Values estimated by a neural network.

Y3Mn5Al2Ga25 (P312) was studied in ML-r2SCAN, where its DOS at the Fermi level equals 0.340 per eV per atom.

Mg15Al20Zn2Ag2 (P-3m1) was studied in ML-r2SCAN, where its DOS at the Fermi level equals 0.347 per eV per atom.

Pt3Ge2 (R-3m) was studied in ML-r2SCAN, where its DOS at the Fermi level equals 0.307 per eV per atom.

Ca2Tc6Ga7 (P-4) was studied in ML-r2SCAN, where its DOS at the Fermi level equals 0.533 per eV per atom.